Calculated results with some random noise added

compound  symmetry  case  functional  stabilization energy of the pair in Al_Si(-1) + Cl_C(+1) → Al_Si–Cl_C(0) [eV]
4H-SiC  P63mc  Al substituting for Si with substitutional Cl on the C site as its nearest neighbour  approximate HSE06  1.4